crystal; symmetry; case; method; remark; result
amorphous Ga₂₄Ge₁₈Se₅₈; -; -; ML-r2SCAN with HSE06's shift; "a learned potential made the glass; this method failed a lab check"; estimated Tauc gap 1.52 eV
SrTaZnGe2; P63/mmc; -; ML-revTPSS; -; formation energy from the elements -0.33 eV per atom
SiP2O7; P63/m; N on O's site; ML-r2SCAN with HSE06 band edges; further charges may be stable; (-1/0) acceptor level above the valence band 2.70 eV
MoSi₂ (001)/CuPd (110) interface; -; -; ML-r2SCAN+rVV10; this method failed a lab check; work of separation 3.89 J/m^2